A fitted model's guesses for real and hypothetical materials

With ML-DFT (r2SCAN), we obtain for Ni2Ir3O8 (100) in C2/m a *CH3 adsorption energy ΔE from r2SCAN of 0.23 eV.